Mg5Ge2N6 [#12], neutral vacancy on the Ge sublattice (VGe), Ge-rich limit by ML-r2SCAN => energy of formation 4.91 eV
YbTa3Ti5C6 [P1], neutral C vacancy, C-rich by ML-r2SCAN => energy of formation 2.39 eV
LaCo6Si4 [#187], neutral vacancy on the La sublattice (VLa), La-rich limit by ML-r2SCAN => energy of formation 3.71 eV
CaAsGe [#187], neutral vacancy on the Ca sublattice (VCa), Ca-rich limit by ML-r2SCAN => energy of formation 3.00 eV